Within ML-r²SCAN+rVV10 shifted to the HSE06 gap, Rb2CdGeF6 in R-3 is found to have a long-wavelength birefringence of 0.0056.

Nb$_{4}$AlN$_{5}$ in P4/mmm, tetragonal was studied in ML-r2SCAN (remark: probably metallic, and in good metals electrons carry most of the heat), where its minimum lattice contribution to the thermal conductivity equals 1.92 W/m-K.

Mg$_{7}$Mn$_{2}$Ru in P4/mnc, tetragonal was studied in ML-r2SCAN, where its DOS at the Fermi level equals 0.395 per eV per atom.

Within ML-r2SCAN, Mn2RhSe4 in C2/m is found to have a product of resistivity and electron mean free path along the most favourable axis of 33.3 ×10⁻¹⁶ Ω m².

Within ML-r²SCAN+rVV10, W(110)/KCl(110) (remark: this method failed a lab check) is found to have a contact angle of 149 deg.

Within ML-r²SCAN+rVV10, AgCuCdMnSe4 in I-4 is found to have a vibrational free energy at 200 K of -10.9 meV/atom.

Within ML-r2SCAN, ordered Mg$_{0.4}$Zn$_{0.6}$Te$_{0.2}$S$_{0.8}$ in I$\bar{4}$m2, tetragonal (T/K = 300) is found to have a phononic part of the thermal conductivity of 8.3 W/m-K.

Within ML-r2SCAN, Au$_{2}$Ga$_{4}$Zn in P2$_{1}$/m, monoclinic is found to have a hyperbolic spectral bandwidth Δ(ħω) of 0.000 eV.

Ti2Hf2BiAs in I4mm was studied in ML-r2SCAN, where its interband contribution to ε$_{2}$ at 0.75 eV equals 39.0.

Ga$_{7}$Ni$_{2}$Hf$_{3}$ in R$\bar{3}$m, rhombohedral was studied in ML-r2SCAN, where its DOS at the Fermi level equals 0.296 per eV per atom.

Within ML-r2SCAN, Ag$_{2}$Mg$_{3}$Y$_{2}$ in C2/m, monoclinic is found to have a longitudinal elastic wave velocity (v$_{l}$) of 4.32 km/s.

Within ML-r2SCAN, Ca$_{6}$Ge$_{3}$Se$_{2}$O$_{16}$ in Amm2, orthorhombic is found to have an effective electron mass in the c direction of 1.66 m₀.

Re$_{3}$HgLa$_{5}$O$_{16}$ in P$\bar{1}$, triclinic was studied in ML-r²SCAN+U shifted to the HSE06 gap, where its ideal solar cell efficiency for a 0.5 μm thick absorber with direct absorption only equals 24.9 %.

CaSb(BO3)2 in R-3 was studied in ML-r2SCAN, where its band gap pressure coefficient equals 2 meV/GPa.

RhFe$_{3}$C in Pbcm, orthorhombic was studied in ML-r2SCAN, where its largest sphere-integrated spin magnetisation equals 2.73 μ_B.

Within ML-r2SCAN, YMg2Ga3 in I41md is found to have a reflectivity at the bottom of the spectral dip of 58.0 %.